ML estimates (not calculations):

crystal, symmetry, case, functional, remark, (-1/0) level relative to the valence band maximum [eV]
MgSnAs2, "I-42d, #122", vacant As site, ML-HSE06, further charges may be stable, 0.81
TiSnO3, "P21/m, #11", N on the O site, ML-r²SCAN+rVV10 with HSE06 band edges, further charges may be stable, 0.58
Bi2S6O21, "P-1, #2", N on the O site, ML-HSE06, further charges may be stable, 1.87
Mg3WN4, "Pmn21, #31", Nb on the W site, ML-DD-RSH-CAM, further charges may be stable, 1.28
Mg3Ga2Se6, "C2, #5", N on the Se site, ML-r²SCAN+rVV10 with HSE06 band edges, further charges may be stable, 0.66
Ga2Te5 (digallium pentatelluride), "I4/m, #87", H on the Te site, ML-HSE06, further charges may be stable, 0.59
La3CuGeS7, "P63, #173", Mg on the La site, ML-r²SCAN with HSE06 band edges, further charges may be stable, 0.61
Cu(NH3)2Br, "Pm, #6", N self-interstitial, ML-DD-RSH-CAM, further charges may be stable, 3.18